Surrogate-model predictions

With estimated r²SCAN+rVV10, we obtain for I-4 ZnIn2Se4(100) on I-42d ZnSnP2(110) a work of separation of 0.68 J m⁻².
Calculations on a ScSi(010)/Ta(110) junction with estimated r²SCAN+rVV10 yield a work of separation of 3.18 J m⁻².
Calculations on a LaRu2(100)/Zr5Al3C(10-10) junction with estimated r²SCAN+rVV10 yield a work of separation of 3.53 J m⁻².
With estimated r²SCAN+rVV10, we obtain for Na(110) on AlF3(10−10) (remark: this method failed a lab check: a work of adhesion's change between two substrates) a work of separation of 0.84 J m⁻².
Calculations on Cu3Au(111) on Ta2O5(100) (B-type pentoxide structure) with estimated r²SCAN+rVV10 (remark: this method failed a lab check: a work of adhesion's change between two substrates) yield a work of separation of 1.05 J m⁻².
Calculations on a Nb2Se(001)/TaGe2(10-10) junction with estimated r²SCAN+rVV10 yield a work of separation of 1.99 J m⁻².
With estimated r²SCAN+rVV10, we obtain for a RuAl(100)/NaRhO2(0001) junction (remark: this method failed a lab check: work of separation) a work of separation of 1.29 J m⁻².
With estimated r²SCAN+rVV10, we obtain for P4/mmm TaRu(110) on P4/nmm CaHCl(001) (remark: this method failed a lab check: work of separation) a work of separation of 0.51 J m⁻².
With estimated r²SCAN+rVV10, we obtain for a Ba2ZrO4(110)/CsBr(110) junction a work of separation of 0.41 J m⁻².
With estimated r²SCAN+rVV10, we obtain for C2/m Pt3Si(110) on P4/nmm PrOCl(001) (remark: this method failed a lab check: work of separation) a work of separation of 0.58 J m⁻².
Calculations on CoAl(110) on Mo-terminated MoB2(0001) with estimated r²SCAN+rVV10 (remark: this method has passed no lab check, and failed one on pairs that react) yield a work of separation of 4.57 J m⁻².
Calculations on K(110) on Sr-ended SrMoO3(001) (cubic perovskite structure) with estimated r²SCAN+rVV10 (remark: this method has passed no lab check, and failed one on pairs that react) yield a work of separation of 0.37 J m⁻².